{"compound": "Dy5Mn3", "space_group": "P63/mcm", "method": "ML-DFT-r2SCAN", "shear modulus [GPa]": 25.2}